Provenance: each value below was estimated by a machine-learned model emulating the named method, and none was calculated or measured. Some random noise has been added.

Using ML-HSE06, we find that the binding energy (energy released when two neutral defects form a neutral pair) for the 1NN complex of the O interstitial with an extra B atom between lattice sites in wurtzite GaN is 3.5 eV.
The pair binding energy (energy of the isolated neutral defects minus that of the neutral pair) that ML-HSE06 assigns to the Cr_i defect and P at a site normally held by O side by side in SiO2 is 4.8 eV.
The ML-HSE06 value of the pair binding energy (neutral charge states, negative if unbound) for substitutional Sr on the Si site and one Cl atom in place of a host O atom on neighbouring sites in zircon, ZrSiO4 is 6.59 eV.
Note on the nearest-neighbour configuration of the Pd_Cd substitutional defect and an extra B atom between lattice sites in CdTe (F-43m): binding energy (energy released when two neutral defects form a neutral pair) with ML-HSE06 is about 2.78 eV.
Applied to the defect formed when a vacancy on the O sublattice captures a single Ru interstitial in GeO2 (P42/mnm), ML-HSE06 gives the neutral-pair binding energy (positive when the pair is more stable than its separate neutral parts) as 3.4 eV.
Going by ML-HSE06, the neutral-pair binding energy for interstitial Sc in the first coordination shell of Mn on the Cd sublattice in zinc-blende CdTe should be 1.6 eV.
We consider an interstitial O atom and the F-on-N substitution in adjacent positions in the bulk hexagonal BN lattice, for which the ML-HSE06 defect binding energy (pair and separate parts all uncharged, positive means bound) is 9.02 eV.
If you need the complex binding energy (sum of the two neutral formation energies minus that of the neutral pair) for the nearest-neighbour configuration of Sr on the In sublattice and Cl occupying one As site in InGaAs2 (P-4m2), ML-HSE06 gives 1.8 eV.
The table lists the ML-HSE06 pair binding energy (energy of the isolated neutral defects minus that of the neutral pair) for the O monovacancy immediately neighbouring the Na_Al substitutional defect in α-Al2O3 as 6.8 eV.
In ML-HSE06, the defect-pair binding energy (all species neutral, positive for attraction) associated with an empty O lattice site adjacent to Ti substituting for Ga in Ga2O3 is about -0.8 eV.
This section concerns the Zr interstitial and Bi at a site normally held by As in adjacent positions in the GaAs lattice, whose pair binding energy (energy of the isolated neutral defects minus that of the neutral pair) in ML-HSE06 is about 0.3 eV.
The defect-defect binding energy for In occupying one W site directly beside Mo at a site normally held by W in bulk 2H-WSe2 (remark: all defects neutral), according to ML-HSE06, is 0.5 eV.
